Machine-learning estimates, not calculations

| Formula | Functional | Remark | Work of separation [J/m²] |
|---|---|---|---|
| orthorhombic Ni$_{2}$Si (001)/monoclinic NbTe$_{2}$ (20-1) stack | surrogate r2SCAN+rVV10 | - | 1.31 |
| Cu3Au-type NbIr$_{3}$ (111)/cubic Ca$_{3}$SnO (110) stack | surrogate r2SCAN+rVV10 | this method failed a lab check: work of separation | 2.06 |
| L12 TmIn$_{3}$ (100)/monoclinic Zn$_{2}$V$_{2}$O$_{7}$ (021) stack | surrogate r2SCAN+rVV10 | this method failed a lab check: work of separation | 1.91 |
| 1T-PtTe$_{2}$ (0001)/trigonal PtSe$_{2}$ (0001) stack | surrogate r2SCAN+rVV10 | - | 0.34 |
| hexagonal InN (11-20)/hexagonal InGaO$_{3}$ (11-20) stack | surrogate r2SCAN+rVV10 | - | 2.71 |
| rhombohedral RbTbSe$_{2}$ (0001)/trigonal HfS$_{2}$ (0001) stack | surrogate r2SCAN+rVV10 | - | 0.33 |
| tetragonal BaSe$_{3}$ (100)/tetragonal AuI (001) stack | surrogate r2SCAN+rVV10 | - | 0.21 |
| cubic LuS (100)/SnSe (010) (Cmcm) stack | surrogate r2SCAN+rVV10 | this method failed a lab check: work of separation | 0.84 |
| cubic LiZn (100)/face-centered cubic Pd (100) stack | surrogate r2SCAN+rVV10 | - | 3.52 |
| Pnnm PtGe2(110) on C2/m TiO(20-1) | surrogate r2SCAN+rVV10 | - | 2.25 |
| hexagonal LiO (0001)/wurtzite-derived Mg$_{2}$PN$_{3}$ (100) stack | surrogate r2SCAN+rVV10 | - | 1.21 |
| cubic AlAs (110)/tetragonal ZnSiAs$_{2}$ (101) stack | surrogate r2SCAN+rVV10 | - | 0.9 |
| P6/mmm SrAg5(10-10) on P-62m TaN(11-20) | surrogate r2SCAN+rVV10 | - | 1.93 |
| Ta (110)/VC (110) (rock salt type) | surrogate r2SCAN+rVV10 | this method has passed no lab check, and failed one on pairs that react | 5.71 |
| rhombohedral Ni$_{3}$Se$_{2}$ (10-11)/hexagonal TaSi$_{2}$ (0001) stack | surrogate r2SCAN+rVV10 | - | 2.31 |
| α-Co$_{2}$Si (001)/tetragonal MoO$_{2}$ (101) stack | surrogate r2SCAN+rVV10 | - | 2.44 |
| orthorhombic V$_{3}$B$_{4}$ (001)/cubic Fe (110) stack | surrogate r2SCAN+rVV10 | - | 5.09 |
| hexagonal WC (10-11)/monoclinic MoO$_{2}$ (10-1) stack | surrogate r2SCAN+rVV10 | - | 2.68 |
| trigonal AgScSe$_{2}$ (10-12)/orthorhombic GeSe (100) stack | surrogate r2SCAN+rVV10 | - | 0.45 |
| trigonal MgCl$_{2}$ (0001)/orthorhombic RuAs$_{2}$ (001) stack | surrogate r2SCAN+rVV10 | - | 0.36 |
| cubic Laves phase ZrW$_{2}$ (100)/monoclinic Hf$_{2}$Te (001) stack | surrogate r2SCAN+rVV10 | - | 2.54 |
| hexagonal V$_{2}$AlC (0001)/cubic La (100) stack | surrogate r2SCAN+rVV10 | - | 2.96 |
| rhombohedral perovskite LaCuO$_{3}$ (11-20)/hexagonal Ta$_{2}$GaC (0001) stack | surrogate r2SCAN+rVV10 | - | 5.55 |
| orthorhombic Pd$_{3}$Te$_{2}$ (110)/face-centered cubic Pd (100) stack | surrogate r2SCAN+rVV10 | - | 2.6 |
| tetragonal Ni$_{3}$P (110)/half-Heusler LiAlSi (100) stack | surrogate r2SCAN+rVV10 | this method failed a lab check: work of separation | 2.62 |
| Os (0001)/WB (112) (α-MoB type) | surrogate r2SCAN+rVV10 | this method has passed no lab check, and failed one on pairs that react | 5.29 |
| rhombohedral Ti$_{5}$Al$_{2}$C$_{3}$ (0001)/tetragonal Si$_{3}$Ge (112) [diamond structure (110)] stack | surrogate r2SCAN+rVV10 | this method failed a lab check: work of separation | 3.85 |
| orthorhombic Nb$_{2}$B$_{3}$ (010)/cubic Sr$_{3}$SnO (100) stack | surrogate r2SCAN+rVV10 | - | 1.93 |
| B1 CdO (100)/orthorhombic Bi$_{2}$O$_{2}$S (110) stack | surrogate r2SCAN+rVV10 | - | 0.61 |
| monoclinic Co$_{2}$Al$_{9}$ (001)/tetragonal TiAlN$_{2}$ (001) [rock salt (100)] stack | surrogate r2SCAN+rVV10 | - | 2.45 |
| rhombohedral perovskite LaCuO$_{3}$ (11-20)/tetragonal TiAl (001) stack | surrogate r2SCAN+rVV10 | - | 6.64 |
| cubic LuMg (100)/tetragonal YB$_{4}$ (001) stack | surrogate r2SCAN+rVV10 | - | 6.13 |